Estimated by a model fitted to DFT

crystal; space group; case; method; result
orthorhombic NiSi; -; Ga on the Ni site paired with a Ni vacancy; ML-r2SCAN; migration barrier 2.45 eV
TaC; Fm-3m; H on the C site paired with a C vacancy, rock-salt; ML-estimated r2SCAN; migration energy 2.29 eV
MgO; -; Na atom at an interstitial site with charge +1, rock-salt; ML-predicted HSE06; diffusion barrier 1.01 eV
ZnSe; -; Cr_i in the +3 charge state, zinc-blende; ML-predicted r2SCAN; migration enthalpy 1.17 eV